LaGaO<sub>3</sub>(120)/AgMg(110) interface; ML-r2SCAN+rVV10 with HSE06 band edges; electron barrier: 1.90 eV
rhombohedral AlF<sub>3</sub>(0001)/trigonal GeO<sub>2</sub>(10-10) interface, lattice match 2; ML-r2SCAN+rVV10 with HSE06 band edges; valence offset (film less substrate): -2.28 eV
melt-quenched amorphous Al<sub>0.34</sub>Y<sub>0.25</sub>Ge<sub>0.24</sub>Sr<sub>0.17</sub>O<sub>1.54</sub>; ML-r²SCAN (remark: a learned potential made the glass); estimated gap with tail states: 4.00 eV
Ta in W at 450 K; ML-r²SCAN; free energy of segregation to grain boundaries: -0.25 eV